Learned estimates of DFT results for real and hypothetical materials.

We ran ML-DFT (r2SCAN) on orthorhombic Cu2RuSc3 [Cmmm, orthorhombic] and found that its heat of formation is -0.4 eV per atom.